Estimated by a model fitted to DFT

ML-predicted r2SCAN+rVV10 run on cubic TbHg(100) on cubic InP(100) (remark: this method failed a lab check: work of separation) finished: work of interfacial separation = 3 J/m^2